A fitted model's guesses for real and hypothetical materials

With ML-r2SCAN, we obtain for BaCuSb2O7 (No. 5) (at 300 kelvin) a thermal-conductivity-weighted median phonon group velocity of 2.60 km s⁻¹.